Rough figures, taken from calculations and perturbed at random

At the approximate HSE06 level, a complex of a H_i interstitial and an extra, interstitial O atom in ferroelectric orthorhombic HfO2 shows an energy released by the reaction H_i(+1) + O_i(+1) → H_i–O_i(+2) of -0.01 eV.